Estimates from a network trained on simulations for known or invented materials (not first-principles results):

| Crystal | Space group | Method | Result |
|---|---|---|---|
| Ba4SrS5 (barium strontium sulfide) | Immm, #71 | ML-r2SCAN + SOC | spin-splitting coefficient α_VB 0.000 eV Å |
| Ca2B2MgTi3O12 | P-1, #2 | ML-DD-r2SCANH with spin-orbit coupling | E_g^dir − E_g (DD-r2SCANH) 0.04 eV |
| Ra2YbNbO6 (radium ytterbium niobium oxide) | Fm-3m, #225 | ML-HSE06 hybrid DFT | n 2.1 |
| Rb2FrPaO4 | P2/m | ML-HSE06 hybrid DFT | predicted direct gap E_g,dir with spin-orbit coupling included 3.9 eV |